Approximate values from a learned model (not calculations).

Co₃Te [Pm3̄m], Co diffusion via vacancies, ion charge: 1, path: the easiest
functional: ML-HSE06 on a learned potential's paths
migration energy: 1.09 eV

RhGdO₃ [Pbcm], Gd diffusion via vacancies, ion charge: 3, path: the easiest
functional: ML-r²SCAN on a learned potential's paths
migration energy: 2.75 eV

BeGe₂ [P6₂22], Ge diffusion via vacancies, path: the easiest
functional: ML-r²SCAN on a learned potential's paths
migration energy: 0.34 eV

In₄Mg₈GeTe₁₀S₅ [Iba2], diffusion of interstitial Te, path: the easiest
functional: ML-r²SCAN+rVV10 on a learned potential's paths
migration energy: 0.53 eV

AlBiO₃ [Pm3̄m], Bi diffusion via vacancies, ion charge: 3, path: the easiest
functional: ML-r²SCAN on a learned potential's paths
migration energy: 3.69 eV

Ac2O3 [Ia-3], O migration by the vacancy mechanism, charge: -2, path: the easiest
functional: ML-r²SCAN on a learned potential's paths
migration energy: 0.80 eV

CaCl₂ [R3̄m], Ca diffusion via vacancies, ion charge: 2, path: the easiest
functional: ML-r²SCAN+U+rVV10 on a learned potential's paths
migration energy: 1.06 eV

Ag₂TlTa₃ [P6₃/mmc], Tl diffusion via vacancies, path: the easiest
functional: ML-r²SCAN on a learned potential's paths
migration energy: 0.83 eV

ZnS [Fm-3m], Zn migration by the vacancy mechanism, charge: 2, path: the easiest
functional: ML-r²SCAN on a learned potential's paths
migration energy: 0.79 eV

AlHg₂CuS₄ [I4̄], Al diffusion via vacancies, ion charge: 1, path: the easiest
functional: ML-r²SCAN on a learned potential's paths
migration energy: 1.59 eV

Mg3WN4 [Pmn21], Mg migration by the vacancy mechanism, charge: 2, path: the easiest
functional: ML-HSE06 on a learned potential's paths
migration energy: 1.24 eV

Ca2Ni3O5 [Cmmm], Ca migration by the vacancy mechanism, charge: 2, path: the easiest
functional: ML-HSE06 on a learned potential's paths
migration energy: 1.39 eV

AlNa₃S₃ [P2₁/c], S diffusion via vacancies, ion charge: -2, path: the easiest
functional: ML-HSE06 on a learned potential's paths
migration energy: 0.70 eV

Ta₄Mg₅O₁₅ [P3̄m1], Mg diffusion via vacancies, ion charge: 2, path: the easiest
functional: ML-r²SCAN on a learned potential's paths
migration energy: 1.21 eV

C₆H₁₀O₂S [Pnma], diffusion of interstitial H, ion charge: 2, path: the easiest
functional: ML-HSE06 on a learned potential's paths
migration energy: 0.45 eV

Al₂ZnO₄ [Fd3̄m], Zn diffusion via vacancies, ion charge: 2, path: the easiest
functional: ML-HSE06 on a learned potential's paths
migration energy: 0.60 eV

Sc₂Th₃Y₂Te₁₂ [R3c], Th diffusion via vacancies, ion charge: 2, path: the easiest
functional: ML-HSE06 on a learned potential's paths
migration energy: 1.71 eV

Ca₂CuP₂O₈ [P1̄], Cu diffusion via vacancies, ion charge: 2, path: the easiest
functional: ML-HSE06 on a learned potential's paths
migration energy: 1.31 eV

Pa₂Ca₂Te₇ [Fd3̄m], Ca diffusion via vacancies, ion charge: 2, path: the easiest
functional: ML-r²SCAN on a learned potential's paths
migration energy: 0.96 eV

TiAl₃C₄ [Pm3̄m], C diffusion via vacancies, path: the easiest
functional: ML-r²SCAN on a learned potential's paths
migration energy: 1.39 eV

V₂YGdO₈ [I4̄m2], O diffusion via vacancies, ion charge: -2, path: the easiest
functional: ML-HSE06 on a learned potential's paths
migration energy: 0.78 eV

Fr14Mg3NbPb7O26 [P31m], Pb migration by the interstitial mechanism, charge: 2, path: the easiest
functional: ML-r²SCAN on a learned potential's paths
migration energy: 0.69 eV

ZnBe₃Mg₂Te₆ [P1̄], diffusion of interstitial Te, path: the easiest
functional: ML-HSE06 on a learned potential's paths
migration energy: 0.30 eV

V₂CaO₄ [Pbcm], Ca diffusion via vacancies, ion charge: 2, path: the easiest
functional: ML-HSE06 on a learned potential's paths
migration energy: 0.69 eV